# Learned estimates of DFT results for possibly hypothetical materials (not first-principles results)

With ML-r2SCAN meta-GGA, we obtain for Hg2SnS4 in I-42m a mean κ_lat at 300 K with no phonon–isotope scattering (r2SCAN phonon BTE) of 0.73 W m⁻¹ K⁻¹.

Calculations on Ba3La4O9 in R3 (temperature: 300) with ML-r2SCAN meta-GGA yield a mean κ_lat at 300 K with no phonon–isotope scattering (r2SCAN phonon BTE) of 1.10 W m⁻¹ K⁻¹.

With ML-r2SCAN meta-GGA, we obtain for Mg2HgTe3 in Cc a mean κ_lat at 300 K with no phonon–isotope scattering (r2SCAN phonon BTE) of 1.30 W m⁻¹ K⁻¹.

Calculations on triclinic MgIn3AsSe4 in P1 with ML-r²SCAN+rVV10 yield a mean κ_lat at 300 K with no phonon–isotope scattering (r2SCAN phonon BTE) of 4.6 W m⁻¹ K⁻¹.